These calculated values have been blurred a little, so none is exact

monoclinic HfO2, one La atom in place of a host Hf atom and an extra Li atom between lattice sites side by side
functional: approximate HSE06
Fermi-level-dependent binding energy at mid-gap: 0.16 eV